Surrogate-model predictions

θ-Al2O3 (C2/m), complex of a B atom occupying an Al site and La in place of one Al atom / ML-predicted HSE06 / binding energy of the complex formed via B_Al(0) + La_Al(0) → B_Al–La_Al(0): 0.54 eV
monoclinic HfO2 (P21/c), O monovacancy and interstitial Cu on neighbouring sites / ML-estimated HSE06 (remark: shallow levels aren't counted) / +1/0 level relative to the VBM: 4.88 eV